Estimated by a model fitted to DFT

We ran ML-predicted r2SCAN+rVV10 on P4132 Nb3Al2C(100) on I-42m Zr3GeO8(001) (remark: this method failed a lab check: work of separation) and found that its work of separation per unit area is 2.11 J/m2.
We ran ML-predicted r2SCAN+rVV10 on Fd-3m MgSc2S4(110) on F-43m NbRuSb(110) and found that its work of separation per unit area is 1.53 J/m2.
We ran ML-predicted r2SCAN+rVV10 on orthorhombic Co$_2$Si(100) on top of η′-Cu$_6$Sn$_5$(001) and found that its work of separation per unit area is 3.41 J/m2.
We ran ML-predicted r2SCAN+rVV10 on YF$_3$(001) with a NiAl(110) overlayer (remark: this method failed a lab check: a work of adhesion's change between two substrates) and found that its interface separation energy is 0.64 J/m2.
We ran ML-predicted r2SCAN+rVV10 on fcc Ag(110) on top of spinel Co$_3$O$_4$(110) (remark: this method failed a lab check: work of separation) and found that its work of separation per unit area is 1.66 J/m2.
When tetragonal V$_5$Si$_3$(101) on top of hexagonal Ti$_2$InN(0001) is calculated with ML-predicted r2SCAN+rVV10, the work of separation per unit area is 4.47 J/m2.
When ε-TaN-structured TaN(11$\bar{2}$0) with a Sr(001) overlayer is calculated with ML-predicted r2SCAN+rVV10 (remark: this method has passed no lab check, and failed one on pairs that react), the interface separation energy is 1.9 J/m2.
When tetragonal MgF$_2$(101) on top of rhombohedral Sr$_3$P$_2$O$_8$(0001) is calculated with ML-predicted r2SCAN+rVV10, the work of separation per unit area is 0.63 J/m2.
When cubic YPd$_3$(100) on top of TiSi$_2$(010) [Cmcm] is calculated with ML-predicted r2SCAN+rVV10, the work of separation per unit area is 3.96 J/m2.
We ran ML-predicted r2SCAN+rVV10 on monoclinic ZnAs$_2$(100) on top of cubic ZnS(110) and found that its work of separation per unit area is 0.33 J/m2.
When C2/m TaSb2(20-1) on C2/c Pd5B2(100) is calculated with ML-predicted r2SCAN+rVV10, the work of separation per unit area is 2.37 J/m2.
When ZrC(110) with a Sb(0001) overlayer is calculated with ML-predicted r2SCAN+rVV10 (remark: this method has passed no lab check, and failed one on pairs that react), the interface separation energy is 1.81 J/m2.
When VN(110) with a TiAl(101) overlayer is calculated with ML-predicted r2SCAN+rVV10 (remark: this method has passed no lab check, and failed one on pairs that react), the interface separation energy is 3.76 J/m2.
When Fm-3m RbF(100) on Pm-3m UO3(110) is calculated with ML-predicted r2SCAN+rVV10, the work of separation per unit area is 0.65 J/m2.
When grossite CaAl$_4$O$_7$(100) on top of rhombohedral LaAlO$_3$(0001) is calculated with ML-predicted r2SCAN+rVV10, the work of separation per unit area is 2.05 J/m2.
When Fm-3m Fe3Al(111) on Pm-3m Cu3Au(111) is calculated with ML-predicted r2SCAN+rVV10, the work of separation per unit area is 3.02 J/m2.